Estimates, from a fitted model

# ML-estimated bulk modulus K [GPa]; ML-estimated ΔH_f [eV/atom]; ML-estimated thermal conductivity k [W/(m K)]; ML-estimated highest zone-centre phonon frequency [cm^-1]
NaAg3(RhO3)2 110, -0.74, 1.74, 626
rubidium copper oxide (Rb2Cu2O3) 41.0, -1.17, 2.25, 676
BTe 37.9, -0.04, 37.9, 1041
AsCrIn4LaP6 68, -0.49, 1.81, 375
Pr3GeC 72, -0.62, 5.4, 353
intermetallic Ti2Pt 187, -0.71, 15.9, 319
BaPd2S2F6O6 24.9, -1.97, 1.60, 1174
SrSe2 47.0, -1.54, 1.75, 239
C5H18Ga9N 16.0, -0.14, 2.69, 2710
calcium cobalt sulfide (CaCo7S12) 106, -0.67, 4.20, 403
strontium manganese hydride (SrMnH9) 32.3, -0.16, 2.17, 2110
cobalt bromide (CoBr3) 14.9, -0.59, 1.28, 276
N8O3 7.6, 0.33, 2.84, 2237
indium beryllium selenide (In2BeSe4) 42.1, -0.72, 2.61, 473
CrSbO3 106, -1.89, 3.18, 712
barium sodium manganese oxide (Ba3NaMnO6) 78, -2.56, 1.23, 673
chromium indium carbide (Cr2InC) 165, -0.08, 10.9, 635
Mg(ClO3)2 21.3, -0.68, 2.50, 1116
Zr2.86N3.67O0.33 218, -1.92, 5.3, 716
neodymium manganese cobalt oxide (Nd2MnCoO6) 166, -2.81, 2.62, 627
copper molybdenum carbide (Cu2Mo3C) 248, 0.02, 19.4, 614
LaO2H 78, -2.81, 4.01, 2568
lanthanum cerium boride (La0.95Ce0.05B5.86) 172, -0.56, 89, 1213
MgSnP2 63, -0.42, 7.8, 370
indium iron nitride (InFe2N) 125, -0.08, 9.6, 535
GePt3 229, -0.40, 1.50, 213
Gd2PFeO6 146, -3.05, 2.36, 904
potassium barium aluminum fluoride (KBaAlF6) 46.3, -3.89, 1.99, 613
BaPr2Se4O16 56, -1.86, 1.46, 930
zirconium indium nitride (Zr2InN) 157, -1.20, 21.0, 495
potassium lithium oxide (KLiO) [Pnma] 38.6, -1.64, 2.77, 549
Au0.19Pd0.81Se2 48.7, -0.24, 3.14, 260